Surrogate-model predictions

We ran ML-predicted r²SCAN+rVV10 on P4/mmm CuAu(110) on P-3m1 BaMg2P2(10-11) (remark: this method failed a lab check: work of separation) and found that its W_sep is 1.3 J/m².